# Values estimated by a neural network for possibly hypothetical materials

Formula  Symmetry  System  Functional  Remark  Result
TlSrScS3  Cmcm  -  ML-r2SCAN shifted to the HSE06 gap  -  index of refraction along c at a wavelength of 589 nm 2.71
Ge₃SeS₂  P3m1  -  ML-DFT-r2SCAN  -  elastic modulus (E) 49.6 GPa
zirconium oxysulfide (ZrOS)  P4/nmm  substitutional F impurity at the S site  ML-r2SCAN with HSE06 band edges  further charges may be stable  (0/1+) CTL below the CBM 0.00 eV
YGeF₅  Immm  -  ML-DFT-r2SCAN  -  electron DOS effective mass 1.76 m0
strontium monofluorophosphate (SrPO₃F)  P2₁/c  substitutional S impurity at the F site, growth conditions giving the lowest defect formation energy  ML-r2SCAN+rVV10 with HSE06 band edges  further charges may be stable  defect formation energy ΔH_D,q (q = -1, E_F = E_V) 5.46 eV
L10 NbIr(101) grown on monoclinic TaSb₂(201̄)  -  -  ML-r2SCAN+rVV10  -  ΔΦ (film relative to the substrate) -0.45 eV
NaYbZrO₄  Pnma  -  ML-r2SCAN shifted to the HSE06 gap  -  direct absorption coefficient at 589 nm 0.0 per μm
monoclinic XeF₄(102̄) grown on cubic AlP(110), fit 2  -  -  ML-r2SCAN+rVV10  -  shortest nearest-neighbour distance across the interface 1.62 Å